Machine-learning estimates, not calculations

| compound | symmetry | system | theory | result |
|---|---|---|---|---|
| beta-Ga2O3 | C2/m | interstitial Ga next to interstitial Na | estimated HSE06 hybrid DFT | pair binding energy (positive means attraction) for Ga_i[+3] + Na_i[+1] → (Ga_i–Na_i)[+4] -0.87 eV |
| hexagonal GaN | - | pair made of a fluorine substitutional on nitrogen and a nitrogen vacancy (FN–VN) | ML-HSE06 hybrid DFT | pair binding energy (positive means attraction) for F_N[0] + V_N[+1] → (F_N–V_N)[+1] 0.74 eV |
| wurtzite AlN | - | pair made of aluminum on the nitrogen site and a phosphorus substitutional on nitrogen (AlN–PN) | estimated HSE06 hybrid DFT | pair binding energy (positive means attraction) for Al_N[+2] + P_N[0] → (Al_N–P_N)[+2] 0.93 eV |
| monoclinic HfO2 | - | pair made of a phosphorus substitutional on oxygen and a silicon substitutional on hafnium (PO–SiHf) | ML-predicted HSE06 hybrid DFT | pair binding energy (positive means attraction) for P_O[-1] + Si_Hf[0] → (P_O–Si_Hf)[-1] 1.79 eV |
| rock-salt MgO | - | pair made of an interstitial iron atom and an interstitial nitrogen atom (Fe_i–N_i) | ML-HSE06 hybrid DFT | pair binding energy (positive means attraction) for Fe_i[+2] + N_i[+1] → (Fe_i–N_i)[+3] 0.25 eV |
| β-Si3N4 | P63/m | Hf on Si's site next to P on Si's site | estimated HSE06 hybrid DFT | pair binding energy (positive means attraction) for Hf_Si[-2] + P_Si[-1] → (Hf_Si–P_Si)[-3] 1.08 eV |
| α-Al2O3 | R-3c | pair made of a niobium substitutional on aluminum and an antimony substitutional on aluminum (NbAl–SbAl) | ML-HSE06 hybrid DFT | pair binding energy (positive means attraction) for neutral defects 0.79 eV |
| alpha-quartz SiO2 | P3221 | S on O's site next to Zn on Si's site | estimated HSE06 hybrid DFT | pair binding energy (positive means attraction) for EF at the VBM 6.44 eV |
| 3C-SiC | - | pair made of a barium substitutional on carbon and a carbon vacancy (BaC–VC) | ML-predicted HSE06 hybrid DFT | pair binding energy (positive means attraction) for Ba_C[0] + V_C[+2] → (Ba_C–V_C)[+2] 2.77 eV |
| HfZrO4 | Pc | pair made of an indium substitutional on hafnium and a lutetium substitutional on zirconium (InHf–LuZr), an ordered alloy | ML-predicted HSE06 hybrid DFT | pair binding energy (positive means attraction) for In_Hf[0] + Lu_Zr[0] → (In_Hf–Lu_Zr)[0] 0.81 eV |
| argutite (GeO2) | - | pair made of an aluminum substitutional on germanium and a carbon substitutional on oxygen (AlGe–CO) | estimated HSE06 hybrid DFT | pair binding energy (positive means attraction) for Al_Ge[-1] + C_O[+6] → (Al_Ge–C_O)[+5] 2.82 eV |
| monoclinic ZrO2 | P21/c | La on Zr's site next to interstitial K | ML-estimated HSE06 hybrid DFT | pair binding energy (positive means attraction) for EF at the CBM 0.2 eV |